* SrCa₄O₁₀ (P1̄): ML-r²SCAN, quasi-harmonic to first order α_V/3 at 300 K (r2SCAN) 14.4 ppm/°C
* amorphous Ge₀.₂₃P₀.₀₅Te₀.₇₂: ML-r²SCAN+rVV10 (remark: a learned potential made the glass) density 5.33 g/cc
* Cu₂Al₂TeSe₃(111̄) surface (C2): ML-r²SCAN+rVV10 surface formation energy 0.55 J m⁻²
* yttrium niobate (R3̄m): ML-DD-r²SCANH with spin-orbit coupling predicted bandgap 6.09 eV